Rough figures, taken from calculations and perturbed at random.

The approximate HSE number for the binding energy (positive if they attract) (between neutral defects) of the chlorine–magnesium complex (ClO–MgAl) in corundum (alumina) is 8.46 eV.
Result for Cl on O's site next to Ga on Zn's site in wurtzite ZnO (P63mc), approximate HSE level, binding energy (positive if they attract) (between neutral defects): about -0.78 eV.
At the approximate HSE level, the binding energy (positive if they attract) (between neutral defects) for the silicon–zinc complex (SiGa–ZnGa) in wurtzite gallium nitride is 4.0 eV.
Evaluating the binding energy (positive if they attract) (between neutral defects) for the sulfur–fluorine complex (S(N)–F(i)) in alpha-gallium nitride (remark: F_i can rearrange into a lower defect) with approximate HSE gives 3.03 eV.
According to approximate HSE, the binding energy (positive if they attract) (between neutral defects) for the aluminum–aluminum complex (AlSi–AlSi) in ZrSiO4 (zirconium silicate) (I4_1/amd) equals 0.8 eV.
For reference, the approximate HSE binding energy (positive if they attract) (between neutral defects) for the calcium–zirconium complex (CaY–ZrY) in bixbyite yttrium oxide is 4.73 eV.
The value we adopt for the approximate HSE binding energy (positive if they attract) (between neutral defects) of the nitrogen–vacancy complex (NC–VSi) in 4H-silicon carbide (remark: N_C–v_Si can rearrange into a lower defect; v_Si can rearrange into a lower defect) is 3.26 eV.
